Cl3Pd3Au (Cmcm)
functional: ML-r²SCAN
ε″ (interband, 1.5 eV): 12.0

tetragonal Zr3FeOs2 (P4/mmm, No. 123)
functional: ML-r²SCAN
ε″ (interband, 1.5 eV): 26.9

tetragonal Ba4Ni10Bi3Sb2As6 (P-4m2, No. 115)
functional: ML-r²SCAN
ε″ (interband, 1.5 eV): 14.4

tetragonal Al2PtO4 (I4/mmm, No. 139)
functional: ML-r²SCAN
ε″ (interband, 1.5 eV): 0.525

cubic YSr3Pt (Pm-3m, No. 221)
functional: ML-r²SCAN
ε″ (interband, 1.5 eV): 16.3

orthorhombic Sn2PtSe (Cmcm, No. 63)
functional: ML-r²SCAN
ε″ (interband, 1.5 eV): 22.9

monoclinic LaY5Sc2Fe2Ni (P2_1/m, No. 11)
functional: ML-r²SCAN
ε″ (interband, 1.5 eV): 23.9

tetragonal Sc2PdGe2 (P4/mmm, No. 123)
functional: ML-r²SCAN
ε″ (interband, 1.5 eV): 18.4

orthorhombic CaY2Ge (Cmcm, No. 63)
functional: ML-r²SCAN
ε″ (interband, 1.5 eV): 17.0

monoclinic In15SnBi4 (C2, No. 5)
functional: ML-r²SCAN+rVV10
ε″ (interband, 1.5 eV): 41.8

BaSr5In6 (Cmmm)
functional: ML-r²SCAN
ε″ (interband, 1.5 eV): 17.6

tetragonal Sr2RhPt3P4 (P-4m2, No. 115)
functional: ML-r²SCAN
ε″ (interband, 1.5 eV): 18.7